Properties predicted by machine learning for real and hypothetical materials (not calculations):

the ZnO(0001)–ZrAs interface was studied in ML-r2SCAN, where its interfacial energy equals -2.59 J/m^2.
the GaN(10-10)–PtIn2 interface was studied in ML-r2SCAN, where its interfacial energy equals 1.82 J/m^2.